In0.4375Ga0.5625As/GaAs0.625Sb0.375 on GaAs(001) by ML-HSE06 + SOC (remark: this method failed a lab check) → conduction band lineup (second layer measured from the first layer) 0.45 eV
In0.4375Ga0.5625As/AlAs0.0625Sb0.9375 heterojunction on GaSb(001) by ML-HSE06 + SOC (remark: this method failed a lab check) → conduction band lineup (second layer measured from the first layer) 1.31 eV
In0.375Ga0.625As0.3125P0.6875/AlAs0.9375P0.0625 heterojunction on GaAs(110) by ML-HSE06 + SOC (remark: this method failed a lab check) → conduction band lineup (second layer measured from the first layer) 0.03 eV
GaP0.75Sb0.25/Hg0.6875Mg0.3125S0.375Se0.625 heterojunction on InP(001) by ML-HSE06 + SOC (remark: this method failed a lab check) → conduction band lineup (second layer measured from the first layer) -0.89 eV
In0.125Ga0.875As/Al0.875Ga0.125As0.4375P0.5625 heterojunction on GaAs(001) by ML-HSE06 + SOC (remark: this method failed a lab check) → conduction band lineup (second layer measured from the first layer) 0.05 eV
GaAs0.125P0.625Sb0.25/In0.0625Al0.6875Ga0.25P on GaAs(001) by ML-HSE06 + SOC (remark: this method failed a lab check) → conduction band lineup (second layer measured from the first layer) -0.47 eV
In0.6875Al0.3125As/In0.6875Al0.125Ga0.1875As0.3125P0.6875 on AlAs0.6875Sb0.3125(001) by ML-HSE06 + SOC (remark: this method failed a lab check) → conduction band lineup (second layer measured from the first layer) 0.10 eV
In0.875Al0.125As/InSb heterojunction on In0.125Ga0.875Sb(001) by ML-HSE06 + SOC (remark: this method failed a lab check) → conduction band lineup (second layer measured from the first layer) 0.60 eV
GaSb/Cd0.5625Mg0.4375S0.0625Se0.9375 on InP(001) by ML-HSE06 + SOC (remark: this method failed a lab check) → conduction band lineup (second layer measured from the first layer) -0.51 eV
In0.8125Al0.1875As0.1875P0.8125/Al0.0625Ga0.9375Sb heterojunction on InP(001) by ML-HSE06 + SOC (remark: this method failed a lab check) → conduction band lineup (second layer measured from the first layer) 0.40 eV
GaSb/In0.625Al0.125Ga0.25As on InSb(001) by ML-HSE06 + SOC (remark: this method failed a lab check) → conduction band lineup (second layer measured from the first layer) -0.58 eV
In0.4375Ga0.5625Sb/Al0.375Ga0.625As0.1875Sb0.8125 heterojunction on GaSb(001) by ML-HSE06 + SOC (remark: this method failed a lab check) → conduction band lineup (second layer measured from the first layer) 0.24 eV